Approximate values from a learned model for known or invented materials (not simulated directly).

## SrCa2O3 (I4/mmm, #139), ruthenium in an interstitial position
ML-r2SCAN, against HSE06's band edges results
ionization energy of the deepest defect level, measured from the nearer band edge: 2.14 eV